Machine-learning estimates for materials that may not exist:

Task: estimate the ML-r²SCAN+rVV10 result for melt-quenched amorphous Ge0.17Se0.53S0.3 (remark: a learned potential made the glass).
Answer: formation energy E_f -0.1 eV/atom

Q: What does ML-HSE06 hybrid DFT give for N on O's site in EuOF in R-3m (remark: further charges may be stable)?
A: The (+1/0) charge transition level above the VBM is 1.3 eV.

Task: estimate the ML-r²SCAN+rVV10, from the Fermi surface result for K3Ag2Br7 in I4/mmm.
Answer: mean plasma frequency 2.7 eV

Task: estimate the ML model of the study of a defect (r²SCAN+rVV10, against HSE06's band edges) result for nickel in an interstitial position (Ni_{i}) in monoclinic protactinium zinc selenide PaZn2Se3 in Cc (remark: further charges may be stable).
Answer: formation energy of the defect with the Fermi level at mid-gap, under growth conditions that favour it 1.2 eV